Estimated by a model fitted to DFT

1. zincite (ZnO), substitutional tantalum impurity at the zinc site adjacent to a substitutional lanthanum impurity at the zinc site (TaZn–LaZn): ML-HSE06 binding energy (positive if they attract) (La_Zn(+1) + Ta_Zn(+1) → La_Zn–Ta_Zn(+2)) -0.31 eV
2. rutile GeO2 (P42/mnm), Zr on Ge's site next to interstitial Cr: estimated HSE06 (remark: shallow levels aren't counted) transition level above valence band (+2/+1) 2.57 eV
3. c-Si, chromium interstitial defect adjacent to substitutional oxygen (Crᵢ–O_Si): ML-HSE06 (remark: shallow levels aren't counted) transition level below conduction band (+1/0) 0.81 eV
4. tetragonal ZrO₂ (P4₂/nmc), indium hopping between interstitial positions, triply positive: ML-estimated HSE06 migration barrier 2.1 eV
5. cubic Sc2O3 (Ia-3), vacancy of O next to interstitial Cr: ML-HSE06 binding energy (positive if they attract) (between neutral defects) 1.25 eV
6. monoclinic HfO2 (P21/c), interstitial Co next to interstitial Li: ML-estimated HSE06 binding energy (positive if they attract) (Fermi level at the conduction band's bottom) 0.25 eV
7. fluorite CaF₂, vacant calcium site adjacent to a substitutional selenium impurity at the fluorine site (VCa–SeF): estimated HSE06 (remark: shallow levels aren't counted) transition level above valence band (+3/+2) 1.7 eV
8. zinc-blende GaAs (F-43m), Se on As's site next to Si on As's site: ML-HSE06 binding energy (positive if they attract) (Se_As(+1) + Si_As(-1) → Se_As–Si_As(0)) 0.28 eV
9. ordered ferroelectric HfZrO₄ (Pc), tantalum hopping between interstitial positions, net charge +5: ML-predicted r2SCAN migration barrier 2.55 eV
10. h-BN (P6₃/mmc), lithium interstitial defect adjacent to antisite nitrogen on the boron sublattice (Liᵢ–N_B): estimated HSE06 binding energy (positive if they attract) (Fermi level at the valence band's top) -1.35 eV
11. A-La₂O₃, iron interstitial defect adjacent to a fluorine interstitial defect (Feᵢ–Fᵢ): ML-estimated HSE06 binding energy (positive if they attract) (F_i(-1) + Fe_i(+2) → F_i–Fe_i(+1)) 0.61 eV
12. MgO (Fm3̄m), copper interstitial defect adjacent to a substitutional phosphorus impurity at the magnesium site (Cuᵢ–P_Mg): estimated HSE06 binding energy (positive if they attract) (P_Mg(+1) + Cu_i(+1) → P_Mg–Cu_i(+2)) 0.78 eV
13. β-Ga2O3 (C2/m), Cd on Ga's site next to Li on Ga's site: surrogate HSE06 binding energy (positive if they attract) (Cd_Ga(-1) + Li_Ga(+1) → Cd_Ga–Li_Ga(0)) 1 eV
14. alpha-Al₂O₃, vacant oxygen site adjacent to a substitutional sodium impurity at the aluminum site (VO–NaAl): estimated HSE06 binding energy (positive if they attract) (between neutral defects) 7.97 eV
15. wurtzite BeO (P6₃mc), iron–vacancy pair moving on the beryllium sublattice, triply negative: ML-predicted r2SCAN migration barrier 2.03 eV
16. 4H-SiC, nitrogen interstitial defect adjacent to a substitutional arsenic impurity at the carbon site (Nᵢ–As_C): surrogate HSE06 (remark: shallow levels aren't counted) transition level below conduction band (+1/0) 1.96 eV